Estimates, from a fitted model

For each compound: ML-estimated formation enthalpy per atom [eV/atom]; ML-estimated average volume per atom [Å³]; ML-estimated thermal conductivity [W/(m K)]
CoPF6: -2.53 12.88 2.14
Ru7V: -0.06 13.62 41.9
In3Ti: -0.18 21.0 34.8
PdSi2: -0.33 15.36 29.5
BiK (P2_1/c): -0.43 39.7 1.02
GeGa2.25Al0.75 (Imma): -0.05 19.19 30.1
Ti2Zr: -0.04 19.58 16.3
MgPt1.25Sb0.05As0.95: -0.66 17.33 7.4
Co2Te: -0.07 15.78 8.8
SBr4: -0.13 32.7 0.98
LaNaTe2: -1.57 34.3 1.58
Ir2K7Br3Cl12: -1.53 28.2 0.68
NdCo0.92Ru0.08O2.985: -2.58 10.92 3.82
CoClO4: -0.53 12.90 2.48
CsTe10: -0.16 36.9 0.67
SbV (Fm-3m): -0.22 19.11 8.8
Co2S3: -0.53 14.78 7.7
Pt2O3: -0.52 11.79 41.7
Tl2HBrO: -0.83 23.0 0.57
Mg2Te2Mo5O18: -1.98 15.44 1.80
CsCuS (P4/nmm): -0.88 29.8 1.08
AuTe2Tl3: -0.24 29.8 0.403
Fe1.38Ir1.62: -0.10 13.32 34.8
SnTl2FeS4: -0.51 25.5 0.81
TiSiOs2: -0.68 13.41 15.1
RbN: -0.13 26.1 1.65
NaGaF4: -3.01 12.54 3.68
TiHg2O4: -1.66 13.82 1.70
CsCdI3: -1.18 42.2 0.335
AlBe4 (P4/nmm): -0.03 9.56 104
ScRbF4 (P-6): -3.88 16.11 2.17
H2CO3: -1.22 9.91 2.60